Predictions of a model fitted to DFT for known or invented materials (not first-principles results)

At the ML-r²SCAN level, orthorhombic Th3Mg4Rh4 (Immm) shows a volume-normalized absorption cross section of a small nanosphere in water (700–1350 nm) of 4.9 μm²/μm³. At the ML-r²SCAN level, orthorhombic CeY3In2Ga5 (Fmmm) shows a mean sound velocity vm of 3.0 km s⁻¹. According to ML-r2SCAN + SOC, triclinic Cs3Rb2MgZnCl9 (P-1) has a conduction-band spin-splitting coefficient α of 0.000 eV Å. At the ML-r2SCAN+rVV10 and HSE06 level, tetragonal Y2IrCBrCl4 (P422) shows an infrared intensity IIR of the strongest IR-active phonon of 887 km/mol. According to ML-r2SCAN+U and HSE06, Li6Cr2O7 (P-1) has a total IR intensity of 11425 km/mol. According to ML-r2SCAN+rVV10, orthorhombic AgSnTeSe4 (Imma) has an absorptive part of the interband relative permittivity at 1.5 eV of 7. According to ML-r²SCAN, Zr4GaGeN2 (P-6m2) has a DOS at the Fermi level of 0.37 per eV per atom. At the ML-r2SCAN shifted to the HSE06 gap level, trigonal RbTaV2O8 (P-3m1) shows an energy at which direct absorption first reaches 1 per micrometre of 4.4 eV.